Predictions of a model fitted to DFT for possibly hypothetical materials (not first-principles results):

Calculations on the NbN(100)–1L-GeS interface with ML-r2SCAN+rVV10 yield an unrelaxed separation energy per unit area of 1.68 J/m^2.

Calculations on Bi₀.₆₇Zn₀.₃₃O₁.₃₃₅ glass with ML-r2SCAN+rVV10 (remark: a learned potential made the glass) yield a formation energy of -1.32 eV per atom.

Calculations on orthorhombic Sr₅Nb₇FeO₂₄ in Fdd2 with ML-HSE06 hybrid DFT yield an electronic dielectric constant of 4.47.

Calculations on an isolated Sb solute atom in Ag (silver) with ML-r2SCAN meta-GGA yield an enthalpy of solution from the pure element of 0.23 eV.

With ML-r2SCAN meta-GGA, we obtain for trigonal V₆NiC₃Se₈ in P-3m1 a bulk resistivity at room temperature of 105 micro-ohm cm.

Calculations on triclinic CrO(SO₄) in P-1 (300 K) with ML-r2SCAN meta-GGA yield a lattice thermal conductivity without isotope scattering of 4.7 W/(m·K).

Calculations on Ge₁₉Sb₆Se₅₃Si₂₂ glass with ML-r2SCAN+D3 (remark: a learned potential made the glass) yield a formation energy of -0.23 eV per atom.

Calculations on the B–Sc exchange defect in monoclinic ScB₃N₄ in Cm (charge: 0) with ML-r2SCAN meta-GGA yield a formation energy of a close antisite pair of -0.50 eV.

Calculations on Ta₀.₇In₀.₃O₂.₂ glass with ML-r2SCAN with HSE06's shift (remark: a learned potential made the glass; this method failed a lab check) yield a predicted band gap energy by the Tauc method of 4.55 eV.

Calculations on BaSnSb2S6 in P21/m with ML-r2SCAN+rVV10 yield a predicted energy gap of 0.86 eV.

Calculations on the interface of β-AlₓIn₁₋ₓGaO₃ (x = 0.75) with β-Al₀.₅In₀.₂₅Ga₁.₂₅O₃ on β-Ga₂O₃(001) with an ML model of a dielectric-dependent hybrid + spin-orbit coupling (remark: this method failed a lab check) yield a barrier height for holes going from β-Al₀.₇₅In₀.₂₅GaO₃ to β-Al₀.₅In₀.₂₅Ga₁.₂₅O₃ of -0.09 eV.

Calculations on CaPt3Zn in I4mm with ML-r2SCAN meta-GGA yield a formation energy from the elements of -0.72 eV per atom.

With ML-r2SCAN+rVV10 with HSE06 band edges, we obtain for CuZn(110) on Li2O(111) (antifluorite structure) a ΦBn of 5.25 eV.

Calculations on Zr2Co4Al3C3 in C2/c with ML-r2SCAN meta-GGA yield a bulk modulus B0 of 189 GPa.

Calculations on olivine-type NaYGeO₄ with ML-HSE06 hybrid DFT yield a predicted energy gap of 5.56 eV.

Calculations on amorphous Ti78Lu22 oxide with ML-r2SCAN+rVV10 (remark: a learned potential made the glass) yield an elastic modulus of 122 GPa.

With ML-r2SCAN meta-GGA, we obtain for the (201) monoclinic Mg₂ZnO₃ surface in C2/m an ionization energy of 5.25 eV.

Calculations on rhombohedral Na₄SrBi₂ in R-3m with ML-r2SCAN+rVV10 yield an electron effective mass of 0.085 mₑ.

Calculations on trigonal NaCaLaBr₆ in P3 with ML-HSE06 hybrid DFT yield a predicted energy gap of 5.29 eV.

Calculations on orthorhombic Ti₂Rh₅Ge in Pbam with ML-r2SCAN meta-GGA yield an intraband plasma frequency of 2.46 eV.

With ML-r2SCAN meta-GGA, we obtain for a-SiO₂/(Be,La)Ox/a-HfO₂ (Be:La = 75:25 in the interlayer) (remark: a learned potential made the glass; this method failed a lab check; the HfO2 is largely crystalline) a ΔVT of -0.168 V.

Calculations on the interface of InP with InₓAl₁₋ₓAs (x = 0.8125) on In₀.₆₈₇₅Al₀.₃₁₂₅As(001) with ML-HSE06 + spin-orbit coupling (remark: this method failed a lab check) yield a barrier height for electrons going from InP to In₀.₈₁₂₅Al₀.₁₈₇₅As of -0.21 eV.

With ML-r2SCAN+rVV10, we obtain for Sn₀.₆₂Ge₀.₂₇In₀.₁₁O₁.₉₄₅ glass (remark: a learned potential made the glass) a volumetric mass density of 6.05 g/cm3.

Calculations on TaSn3 in I4/mmm with ML-r2SCAN, quasi-harmonic to first order yield a mean linear thermal expansion coefficient at 300 K from r2SCAN of 11.8 10⁻⁶/K.

With ML-r2SCAN meta-GGA, we obtain for ZrZn₂ on a CdS(10-10) substrate an interface energy of -0.31 J/m^2.

With ML-r2SCAN meta-GGA, we obtain for tetragonal Ti₂Mn₂Au in P4/mbm a formation energy from the elements of -0.20 eV per atom.

Calculations on a film of P-62m Pd₂Si(10-10) on C2/m Ga₂O₃(100), lattice match 2 with ML-r2SCAN+rVV10 with HSE06 band edges (remark: this method failed a lab check) yield a ΦBn of 0.24 eV.

Calculations on the interface of GaSb with In₀.₆₈₇₅Ga₀.₃₁₂₅As₀.₅₆₂₅Sb₀.₄₃₇₅ on InP(001) with ML-HSE06 + spin-orbit coupling (remark: this method failed a lab check) yield a barrier height for holes going from GaSb to In₀.₆₈₇₅Ga₀.₃₁₂₅As₀.₅₆₂₅Sb₀.₄₃₇₅ of 0.27 eV.

Calculations on a neutral yttrium vacancy in orthorhombic Y₂NiZnSi₂ in Pmm2 (Y-rich conditions) with ML-r2SCAN meta-GGA yield a formation enthalpy of 4.42 eV.

With ML-r2SCAN meta-GGA, we obtain for amorphous SiO2/HfO2 with an oxide layer of Ga, at 10.9×10¹⁴ cations/cm² (remark: a learned potential made the glass; this method failed a lab check; the HfO2 is largely crystalline) a ΔVT of 0.134 V.

With ML-r2SCAN meta-GGA, we obtain for Na3AsSe3S in P1 an electron effective mass of 0.72 mₑ.

Calculations on orthorhombic La₅Ir₁₉P₁₂ in Cmcm with ML-r2SCAN meta-GGA yield a bulk modulus B0 of 218 GPa.